Estimates for ideal, clean interfaces

cubic BaMoO₃(100)/cubic LaPt₂(111) / ML-r2SCAN+rVV10 / interface separation energy: 2.9 J/m²
γ′-Cu₃Al(001)/orthorhombic YSi(010) / ML-r2SCAN+rVV10 / interface separation energy: 2.7 J/m²
hexagonal Be(101̄0)/hexagonal YB₂(112̄0) / ML-r2SCAN+rVV10 / interface separation energy: 2.7 J/m²
cubic HfN(100)/cubic Ge(100) / ML-r2SCAN+rVV10 (remark: this method failed a lab check: work of separation) / interface separation energy: 1.9 J/m²
tetragonal WB(112)/fcc Co(100) / ML-r2SCAN+rVV10 / interface separation energy: 4.8 J/m²
cubic KZnF₃(100)/cubic BaZrO₃(100) / ML-r2SCAN+rVV10 / interface separation energy: 2.4 J/m²
hexagonal Pt₂Si₃(0001)/orthorhombic BaPd(111) / ML-r2SCAN+rVV10 / interface separation energy: 2 J/m²
tetragonal MnPd(101)/A15 Nb₃Te(100) / ML-r2SCAN+rVV10 / interface separation energy: 3.4 J/m²
tetragonal SnO(001)/TiO₂(112) (I4₁/amd) / ML-r2SCAN+rVV10 / interface separation energy: 0.5 J/m²
Pm-3m RuAl(110) on F-43m CuI(110) / ML-r2SCAN+rVV10 (remark: this method failed a lab check: work of separation) / interface separation energy: 1.4 J/m²
hexagonal Ti(0001)/AuCu3-type TmIn₃(111) / ML-r2SCAN+rVV10 / interface separation energy: 2.9 J/m²
orthorhombic ScGe(111)/MAX-phase Zr₂InN(0001) / ML-r2SCAN+rVV10 / interface separation energy: 3 J/m²
trigonal La₂O₃(011̄1)/hexagonal CuAlO₂(101̄0) / ML-r2SCAN+rVV10 / interface separation energy: 1.1 J/m²
NiAl(110)/Ti-terminated Ti₅Si₃(101̄1) / ML-r2SCAN+rVV10 (remark: this method has passed no lab check, and failed one on pairs that react) / work of interfacial separation per unit area: 3.2 J/m²
Fd-3m LaNi2(111) on P6/mmm TiB2(10-11) / ML-r2SCAN+rVV10 / interface separation energy: 2.7 J/m²
TiAl(101)/WB(112) / ML-r2SCAN+rVV10 (remark: this method has passed no lab check, and failed one on pairs that react) / work of interfacial separation per unit area: 4.2 J/m²
cubic LaZn(110)/monoclinic Lu₂WO₆(101) / ML-r2SCAN+rVV10 (remark: this method failed a lab check: work of separation) / interface separation energy: 1.7 J/m²
TiSi₂(010) (Fddd)/fcc Au(111) / ML-r2SCAN+rVV10 / interface separation energy: 2.5 J/m²
orthorhombic BiTi₈O₇(010)/trigonal SrMg₂As₂(0001) / ML-r2SCAN+rVV10 (remark: this method failed a lab check: work of separation) / interface separation energy: 1 J/m²
hexagonal Pt₂Ge(112̄1)/β-K₂SO₄(100) / ML-r2SCAN+rVV10 (remark: this method failed a lab check: work of separation) / interface separation energy: 0.4 J/m²
Fm-3m Co2FeAl(111) on F-43m AlAs(111)A / ML-r2SCAN+rVV10 (remark: this method failed a lab check: work of separation) / interface separation energy: 3.1 J/m²
CuAu(101) on LaInO3(010) (orthorhombic perovskite structure) / ML-r2SCAN+rVV10 (remark: this method failed a lab check: a work of adhesion's change between two substrates) / work of interfacial separation per unit area: 1.7 J/m²
Pm-3m SrTl(111) on Pm-3n V3Sn(100) / ML-r2SCAN+rVV10 / interface separation energy: 1.9 J/m²
tetragonal TiGa₃(112)/orthorhombic Si₂N₂O(110) / ML-r2SCAN+rVV10 (remark: this method failed a lab check: work of separation) / interface separation energy: 2 J/m²